ML-r2SCAN+rVV10 gives a-Hf<sub>15</sub>Al<sub>11.2</sub>Si<sub>11.2</sub>O<sub>49.5</sub>N<sub>13.1</sub> (remark: a learned potential made the glass) a density of 5.89 g/cm3. ML-HSE06 predicts that Mn on Rh's site in ZnRh2Se4 [Fd-3m] (remark: further charges may be stable) has a charge-state transition level (+1/0) referenced to the VBM of 0.23 eV.